These calculated values have been blurred a little, so none is exact.

The trap level Et − Ev (4+/3+) obtained with approximate HSE06 for a nitrogen–hydrogen defect pair (N_{O}–H_{i}) in bixbyite diindium trioxide (remark: N_O–H_i(+4) may not be converged) is about 0.73 eV.
The value we adopt for the approximate r2SCAN grain boundary segregation free energy of aluminum containing dissolved tantalum at 650 kelvin is 0.0 eV.
The value we adopt for the approximate r2SCAN shift in band alignment of Al0.5Ga0.5As with respect to GaAs of B in place of Al or Ga at the interface of Al0.5Ga0.5As on GaAs(001) (0.78×10¹⁴ per cm²) is about 0.00 eV.
The approximate HSE06 trap level Et − Ev (+/2-) for a nitrogen–yttrium defect pair (N_{O}–Y_{Zr}) in m-zirconium(IV) oxide is about 1.76 eV.
